Machine-learning estimates, not calculations

1. zinc-blende SiGe, Al on Ge's site next to interstitial Si, an ordered alloy: ML-predicted HSE06 (remark: shallow levels aren't counted) ε(+2/+1) − E_V 0.02 eV